Wherever a method is named below, the value is a machine-learned estimate of what it would give, not a calculation or measurement. Some random noise has been added.

Question: For the In-on-Si substitution at the interface of Si(110) with an overlayer of PtGe2 (remark: an idealized interface), what is the bulk-to-interface segregation energy in ML-predicted r2SCAN? Answer: -1.6 eV.
The value we adopt for the ML-predicted r2SCAN segregation energy (final minus initial energy as the dopant leaves the semiconductor interior for the best interface site) of an extra Fe atom between lattice sites at the Si(001) face beneath a layer of amorphous Sc0.9Al0.1O1.5 (remark: an idealized interface; a learned potential made the glass) is -0.7 eV.
Within the ML-predicted HSE06 approximation, the neutral-state binding energy for the first-neighbour pair formed by one Pd atom in an interstitial position and substitutional F on the P site in InP takes the value about 2.2 eV.
Based on ML-predicted r2SCAN+rVV10, the relaxed interfacial work of separation for the TiN(001)/HfO2(111) (baddeleyite structure) stack with F at 4.1 atoms per nm² between the layers (remark: this method failed a lab check: a work of adhesion's change between two substrates) is estimated at 1.5 J/m2.
The ML-predicted HSE06 result for the pairing energy (isolated neutral defects minus neutral pair, positive if bound) of the nearest-neighbour configuration of the Fe_i defect and a single Nb atom replacing Ga in zinc-blende GaAs is 1.33 eV.
For Na(110) in contact with B-ended aluminium diboride-type ZrB2(0001) across an interface containing Si at an areal density of 6.4 nm^-2 (remark: this method has passed no lab check, and failed one on pairs that react), the interfacial work of separation (both surfaces relaxed, impurity retained by the one that binds it more strongly) expected from ML-predicted r2SCAN+rVV10 is about 1.9 J/m².
Using ML-predicted HSE06, we find that the neutral-pair binding energy (positive when the pair is more stable than its separate neutral parts) for Mg occupying one Ge site next to Nb at a site normally held by Ge in Ge (Fd-3m) is about 1.75 eV.
The ML-predicted r2SCAN result for the best-site segregation energy (interface minus semiconductor interior) of the N_i defect at the Si(111) face beneath a layer of Cr (bcc) (remark: an idealized interface) is about -1.47 eV.
We report the ML-predicted HSE06 pairing energy (isolated neutral defects minus neutral pair, positive if bound) for the Sb_F substitutional defect and a single O interstitial side by side in fluorite CaF2 as 5.2 eV.
